Neural-network predictions for known or invented materials (not simulated directly)

Crystal  Method  Remark  Hole barrier from Si0.625Ge0.375 into Si0.59375Ge0.40625 [eV]
Si0.625Ge0.375/Si0.59375Ge0.40625 heterojunction (substrate: Si(110))  ML-HSE06+SOC  this method failed a lab check  -0.03